# Output of a DFT surrogate for real and hypothetical materials (not first-principles results)

ML-r2SCAN run on orthorhombic scandium indium nitride (ScIn14N15) (Cmc2_1) finished: electronic dielectric constant = 8.0
ML-HSE06 run on KHg2InS4 (I222) finished: electronic dielectric constant = 5.0
ML-r2SCAN run on Be2SnGeAsP6 (P-1) finished: high-frequency dielectric constant ε∞ (r2SCAN) = 12
ML-HSE06, on the structure from r²SCAN+U run on orthorhombic Ca1 La2 O12 Sc2 Sn2 Sr1 (Pmm2) finished: electronic dielectric constant = 4.0
ML-r²SCAN+U and PBEsol+U run on Cu2MnO4 (Fdd2) finished: electronic dielectric constant = 11
ML-r2SCAN run on MgBaGe2N4 (Pc) finished: high-frequency dielectric constant ε∞ (r2SCAN) = 5.1
ML-HSE06 run on monoclinic S2 Se2 Si1 Sn2 Zn1 (C2) finished: electronic dielectric constant = 9
ML-r2SCAN run on monoclinic As2 Cs2 Se9 Sn1 (P2_1) finished: high-frequency dielectric constant ε∞ (r2SCAN) = 6.2
ML-r2SCAN run on CsK2BSe3 (Pmmn) finished: high-frequency dielectric constant ε∞ (r2SCAN) = 3.5
ML-r2SCAN run on rhombohedral perovskite HgTiO3 (R3c) finished: electronic dielectric constant = 7.1
ML-r2SCAN run on triclinic As6 Mg1 O24 Ti4 (P-1) finished: high-frequency dielectric constant ε∞ (r2SCAN) = 3.8
ML-r2SCAN run on Li3CuTe2 (Ibam) finished: high-frequency dielectric constant ε∞ (r2SCAN) = 6.1
ML-r2SCAN run on orthorhombic Ag2 Al1 As4 B1 Rb4 (I222) finished: high-frequency dielectric constant ε∞ (r2SCAN) = 6.6
ML-r2SCAN run on BaLi6ZrO6 (Pm-3m) finished: high-frequency dielectric constant ε∞ (r2SCAN) = 3.6
ML-r2SCAN run on monoclinic barium gadolinium aluminum oxide (Ba6Gd2Al4O15) (Cc) finished: electronic dielectric constant = 3.6
ML-HSE06 run on triclinic thallium mercury tungsten telluride (Tl16Hg7WTe16) (P1) finished: electronic dielectric constant = 12